All results below come from a machine-learned surrogate that estimates what the named method would give; none is a calculation or measurement. Some random noise has been added.

Using ML-estimated r2SCAN+rVV10, we find that the relaxed work of separation for an overlayer of Au(001) on B-ended NbB2(0001) (aluminium diboride structure) with an amount of H equivalent to 0.83 ML at the buried interface (remark: this method has passed no lab check, and failed one on pairs that react) is 1.1 J m-2.
In the case of Ir(111) on ZnAl2O4(001) (spinel structure) with C at 13.8 atoms per nm² where the two meet (remark: this method failed a lab check: a work of adhesion's change between two substrates), the relaxed adhesion energy (work per area to split the interface, minimized over which surface keeps the impurity) from ML-estimated r2SCAN+rVV10 is 1.26 J m-2.
The ML-estimated r2SCAN+rVV10 impurity-modified work of separation for the Ag(111)/GeO2(101) (rutile structure) stack with 10.8 atoms of F per square nanometre between the layers (remark: this method failed a lab check: a work of adhesion's change between two substrates) is 1.8 J m-2.
Note that the ML-estimated r2SCAN+rVV10 work of separation for Au(111)/K-ended KMgF3(001) (cubic perovskite structure) with B at 6.4 atoms per nm² between film and substrate (remark: this method failed a lab check: a work of adhesion's change between two substrates) is about 0.3 J m-2.
In the case of Rh(111) on O-ended PdCoO2(0001) (delafossite structure) with 4.2 atoms of O per square nanometre between them (remark: this method has passed no lab check, and failed one on pairs that react), the relaxed separation work from ML-estimated r2SCAN+rVV10 is about 2.34 J m-2.
ML-estimated r2SCAN+rVV10 | W(110)/Nb2O5(110) (B-type pentoxide structure) with Cl at an areal density of 8.2 nm^-2 between film and substrate (remark: this method failed a lab check: a work of adhesion's change between two substrates) | work of separation (relaxed separated slabs minus the joined interface, per unit area, with the impurity on its preferred side) | 0.51 J m-2
Turning to Au(111) on HfO2(-111) (baddeleyite structure) with C at an areal density of 9.2 nm^-2 where the two meet (remark: this method failed a lab check: a work of adhesion's change between two substrates), the ML-estimated r2SCAN+rVV10 work of separation (relaxed separated slabs minus the joined interface, per unit area, with the impurity on its preferred side) amounts to 0.4 J m-2.
Here the work of separation (relaxed separated slabs minus the joined interface, per unit area, with the impurity on its preferred side) for Al3Sc(111) on VSi-ended V3Si(001) (A15 structure) with Mn at an areal density of 6.9 nm^-2 between them (remark: this method has passed no lab check, and failed one on pairs that react) is given by ML-estimated r2SCAN+rVV10 as 3.4 J m-2.
ML-estimated r2SCAN+rVV10 | the Cu(111)/YB6(111) (calcium hexaboride structure) interface with 0.38 ML of N (remark: this method has passed no lab check, and failed one on pairs that react) | relaxed work of separation (impurity left on the energetically preferred surface) | about 1.7 J m-2
